At the ML-r²SCAN with hybrid band edges level, amorphous Ti0.8Ga0.2O1.9 on monolayer WSe2 (remark: a learned potential made the glass; this method failed a lab check) shows an electron injection barrier of -0.2 eV.